compound  theory  remark  predicted bandgap without tail states [eV]
amorphous S-Sb-Se (21 at.% Sb and 18 at.% Se, balance S)  ML-HSE06  a learned potential made the glass  1.98